Estimates for ideal, clean interfaces

Calculations on YH2(110) [Fm-3m]/MgAg(110) [Pm-3m] with ML-predicted r2SCAN+rVV10 yield an interfacial work of separation of 1.38 J/m2.